ML estimates for known or invented materials (not first-principles results)

compound; theory; remark; density (d) [g/cm^3]
lutetium silicon oxide glass (Si/(Lu+Si) = 0.49); ML-r²SCAN+rVV10; a learned potential made the glass; 5.89
amorphous As37Ge30Te23Se10; ML-r²SCAN+rVV10; a learned potential made the glass; 5.07